Values estimated by a neural network for materials that may not exist (not calculations).

Cu₃Sr₂O₄Cl₂ (I4/mmm); ML-DFT (r2SCAN); vibrational free energy (1000 K): -320 meV/atom